## Fe6Si61N33 glass (2.233 g/cc)
ML-r2SCAN results
remark: a learned potential made the glass
static dielectric constant ε0: 12.4